Here, NiLu2O4 [P4/ncc] has an ML-estimated unit-cell parameter a of 3.544 Å.

Here, Ag$_{1.9}$Tl$_{0.1}$Se has an ML-estimated band gap of 0.76 electronvolts.